Predictions of a model fitted to DFT (not simulated directly)

crystal, method, remark, n-type barrier height [eV]
Zr on ZnO(000-1), ML-r²SCAN with HSE06 band edges, this method failed a lab check, -0.12
Y5Si3 on 6H-SiC(000-1), ML-r²SCAN with HSE06 band edges, this method failed a lab check, 1.73
InP(110) covered by TiRu, ML-r²SCAN with HSE06 band edges, this method failed a lab check, 0.30
AlGaN₂(0001) covered by RuAl, ML-r²SCAN with HSE06 band edges, this method failed a lab check, 2.09
GaN(0001) covered by Ta₂Co, ML-r²SCAN with HSE06 band edges, this method failed a lab check, 0.46
Ni3B on BP(001), ML-r²SCAN with HSE06 band edges, this method failed a lab check, 1.30
AlP(001) covered by Ni₃B, ML-r²SCAN with HSE06 band edges, this method failed a lab check, 0.76
c-BN(001) covered by Fe, ML-r²SCAN with HSE06 band edges, this method failed a lab check, 3.28
"Si(001) covered by Sc₅Sn₃, with segregated B", ML-r²SCAN with HSE06 band edges, this method failed a lab check, 0.17
ScGe on H-terminated diamond(001), ML-r²SCAN with HSE06 band edges, this method failed a lab check, 4.52
3C-SiC(001) covered by TiPt₈, ML-r²SCAN with HSE06 band edges, this method failed a lab check, 0.73
InAlAs₂(001) covered by HfNi₂Ga, ML-r²SCAN with HSE06 band edges, this method failed a lab check, 0.45
3C-SiC(001) covered by Sr₅Ge₃, ML-r²SCAN with HSE06 band edges, this method failed a lab check, 0.52
4H-SiC(0001) covered by Zr₃Cu₄Si₂, ML-r²SCAN with HSE06 band edges, this method failed a lab check, 0.83
Zr3Au on ZnO(0001), ML-r²SCAN with HSE06 band edges, this method failed a lab check, -0.46
NbRh on CdS(10-10), ML-r²SCAN with HSE06 band edges, this method failed a lab check, 0.14